Estimates, from a fitted model

For each compound: ML-estimated band gap [electronvolts]; ML-estimated thermal conductivity κ [W m⁻¹ K⁻¹]; ML-estimated enthalpy of formation [eV/atom]
tetragonal NaDy(Te2O5)2 (space group #133): 3.86, 1.1, -1.74
Zn0.94Cd0.06GeP2: 2.02, 21, -0.26
CoPO3: 3.96, 4.1, -2.03
Ba2YGa0.7Al0.3Te5: 1.18, 0.63, -1.49
Na2Si4O9: 7.15, 4.4, -2.97
Ba0.15K0.85Fe2Se3: 0.63, 1.9, -0.75
Cu2Sn(SbSe3)2: 0.90, 0.8, -0.31
Sb5BrS7: 1.65, 0.9, -0.33